Neural-network predictions for possibly hypothetical materials (not first-principles results).

formula; space group; method; static permittivity
U₃O₈(OH)₂; No. 2; ML-r2SCAN; 11.5
Ca₂AlWO₆; No. 6; ML-r2SCAN+U and HSE06; 20.2
Ba₂₆Ra₇Nb₂O₃₈; No. 8; ML-r2SCAN; 32.8
Bi₇Ta₃O₁₈; No. 1; ML-r2SCAN; 66
Y₄B₆Au₆Se₅S₁₃; No. 9; ML-r2SCAN; 11.7
Sr₄SeTe₃; No. 31; ML-r2SCAN and r2SCAN+rVV10; 9.6
Rb₆SmIn₂P₃S₁₇; No. 15; ML-r2SCAN and r2SCAN+rVV10; 8.4
In₂MoO₅; No. 9; ML-r2SCAN+U; 23.8
MgZnBe₂Se₄; No. 31; ML-r2SCAN and r2SCAN+rVV10; 8.0
Tb₃AlGeS₇; No. 173; ML-r2SCAN; 17.0
CsSi (cesium monosilicide); No. 121; ML-r2SCAN; 10.7
RbNb₃O₆(SeO₃)₂; No. 57; ML-r2SCANh; 21.6
Fr₂CoF₄; No. 14; ML-r2SCAN+U+rVV10 and HSE06; 7.7
MnCr₃(PO₄)₆; No. 1; ML-r2SCAN+U and HSE06; 14.9
KVO₂(IO₃)₂; No. 14; ML-r2SCANh; 10.2
Cu₂CaO₃; No. 59; ML-r2SCAN+U and HSE06; 11.4